Q: What does ML-r2SCAN shifted to the HSE06 gap give for Ag3TlO2 (space group Pnma)?
A: The ideal solar cell efficiency for a 0.5 μm thick absorber with direct absorption only is 17.4 %.